Estimated by a model fitted to DFT

a film of potassium trisulfide (010) (Cmc2$_{1}$) on strontium molybdate (112) (I4$_{1}$/a) was studied in ML-r2SCAN+rVV10, where its work per unit area to separate the interface into two free surfaces equals 0.93 J/m2.
Within ML-r2SCAN+rVV10, a film of actinium dihydride (110) (Fm$\bar{3}$m) on cuprous oxide (111) (Pn$\bar{3}$m) (remark: this method failed a lab check: work of separation) is found to have a work per unit area to separate the interface into two free surfaces of 1.9 J/m2.
a film of tantalum arsenide (001) (I4$_{1}$md) on osmium monosilicide (100) (P2$_{1}$3) was studied in ML-r2SCAN+rVV10 (remark: this method failed a lab check: work of separation), where its work per unit area to separate the interface into two free surfaces equals 5.64 J/m2.
Within ML-r2SCAN+rVV10, a film of Sr$_{2}$Nb$_{5}$O$_{9}$(001) (P4/mmm) on gallium arsenide (110) (F$\bar{4}$3m) (remark: this method failed a lab check: work of separation) is found to have a work per unit area to separate the interface into two free surfaces of 0.91 J/m2.
Fm-3m Ca(111) on Pm-3m CuAu3(111) was studied in ML-r2SCAN+rVV10, where its work per unit area to separate the interface into two free surfaces equals 2.63 J/m2.
a film of cobalt monoboride (210) (Pnma) on NdHg(110) (Pm$\bar{3}$m) was studied in ML-r2SCAN+rVV10, where its work per unit area to separate the interface into two free surfaces equals 2.94 J/m2.
C2/m SrBi2O4(100) on Cc Cu2SiS3(010) was studied in ML-r2SCAN+rVV10, where its work per unit area to separate the interface into two free surfaces equals 0.31 J/m2.
Within ML-r2SCAN+rVV10, a film of Co$_{2}$MnAl(111) (Fm$\bar{3}$m) on KLaTe$_{2}$(10$\bar{1}$4) (R$\bar{3}$m) (remark: this method failed a lab check: work of separation) is found to have a work per unit area to separate the interface into two free surfaces of 1.39 J/m2.
Within ML-r2SCAN+rVV10, a film of hafnium oxide (100) (P4$_{2}$/nmc) on zirconia(110) (Fm$\bar{3}$m) is found to have a work per unit area to separate the interface into two free surfaces of 3.72 J/m2.
a film of SRO(010) (Pnma) on silicon(110) (Fd$\bar{3}$m) was studied in ML-r2SCAN+rVV10 (remark: this method failed a lab check: work of separation), where its work per unit area to separate the interface into two free surfaces equals 3.17 J/m2.
Within ML-r2SCAN+rVV10, I4/mmm MoSi2(110) on Fd-3m LiZn(111) is found to have a work per unit area to separate the interface into two free surfaces of 1.9 J/m2.
Within ML-r2SCAN+rVV10, a film of vanadium aluminum carbide (0001) (P6$_{3}$/mmc) on dysprosium oxytelluride (103) (I4/mmm) (remark: this method failed a lab check: work of separation) is found to have a work per unit area to separate the interface into two free surfaces of 2.29 J/m2.
Within ML-r2SCAN+rVV10, a film of hafnium carbide (100) (Fm$\bar{3}$m) on calcium molybdate (101) (I4$_{1}$/a) (remark: this method failed a lab check: work of separation) is found to have a work per unit area to separate the interface into two free surfaces of 0.91 J/m2.
P4132 Nb3Al2C(110) on Pm-3m FeNi3(110) was studied in ML-r2SCAN+rVV10, where its work per unit area to separate the interface into two free surfaces equals 3.97 J/m2.
calcium(111) on a palladium monosilicide (011) (MnP type) substrate was studied in ML-r2SCAN+rVV10 (remark: this method has passed no lab check, and failed one on pairs that react), where its reversible work per unit area to separate the interface into two free surfaces equals 2.54 J/m2.
Fm-3m KCl(110) on P63/mmc K3Bi(10-10) was studied in ML-r2SCAN+rVV10, where its work per unit area to separate the interface into two free surfaces equals 0.29 J/m2.